| Crystal | Space group | Theory | Cohesive energy [eV/atom] |
|---|---|---|---|
| zinc cobalt nitride ZnCoN₂ | I-42d | ML-DFT (r2SCAN) | 3.82 |